{"compound": "amorphous (Lu2O3)0.91(La2O3)0.09", "method": "ML-r²SCAN+rVV10", "remark": "a learned potential made the glass", "density [g/cm³]": 8.94}
{"compound": "BeCu/ZnO (000-1) contact", "method": "ML-r²SCAN with HSE06 band edges", "remark": "this method failed a lab check", "electron barrier [eV]": 0.16}
{"compound": "Pd3O2", "space_group": "R-3c", "method": "ML-r²SCAN", "resistivity at 300 K [μΩ cm]": 41.3}
{"compound": "Na2Sn2Pt2O9", "space_group": "Pmm2", "method": "ML-r²SCAN", "static permittivity": 9.4}